| Crystal | Functional | Remark | Static relative permittivity εr |
|---|---|---|---|
| amorphous Al55Si45 oxide | ML-r²SCAN | a learned potential made the glass | 6.00 |
| non-crystalline HfLaYOx (Hf:La:Y = 66:19:15) | ML-r²SCAN | a learned potential made the glass | 20.3 |
| non-crystalline Si-B-O-N (cation ratio Si:B = 58:42, N/(N+O) = 0.65) | ML-r²SCAN | a learned potential made the glass | 5.95 |
| non-crystalline HfSiAlOx (Hf:Si:Al = 53:24:23) | ML-r²SCAN | a learned potential made the glass | 12.1 |
| non-crystalline Ag–Sb–Te–S (16 at.% Ag, 20 at.% Sb, 26 at.% Te and 38 at.% S) | ML-r²SCAN | a learned potential made the glass | 26.3 |
| non-crystalline titanium tantalum oxide (Ta/(Ti+Ta) = 0.24) | ML-r²SCAN | a learned potential made the glass | 27.9 |
| amorphous Al65Si21Hf9Zr5 oxide | ML-r²SCAN | a learned potential made the glass | 8.8 |
| non-crystalline AlZnInGaOx (Al:Zn:In:Ga = 36:31:27:6) | ML-r²SCAN | a learned potential made the glass | 11.8 |
| non-crystalline Ge–Sb–Se (32 at.% Ge, 22 at.% Sb and 46 at.% Se) | ML-r²SCAN | a learned potential made the glass | 23.2 |
| non-crystalline Si-Al-Hf-O-N (cation ratio Si:Al:Hf = 43:39:18, N/(N+O) = 0.5) | ML-r²SCAN | a learned potential made the glass | 10.6 |
| non-crystalline Ge–Si–Sb–S (32 at.% Ge, 8 at.% Si, 14 at.% Sb and 46 at.% S) | ML-r²SCAN | a learned potential made the glass | 16.1 |
| amorphous Si86W14 oxynitride with 37% N | ML-r²SCAN | a learned potential made the glass | 6.59 |
| non-crystalline Se–S (83 at.% Se and 17 at.% S) | ML-r²SCAN | a learned potential made the glass | 7.40 |
| non-crystalline lanthanum yttrium oxide (La0.73Y0.27O1.5) | ML-r²SCAN | a learned potential made the glass | 24.2 |
| non-crystalline Y–Te–S (49 at.% Y, 28 at.% Te and 23 at.% S) | ML-r²SCAN | a learned potential made the glass | 18.7 |
| amorphous Sb15Ge8Te63Si14 | ML-r²SCAN | a learned potential made the glass | 23.3 |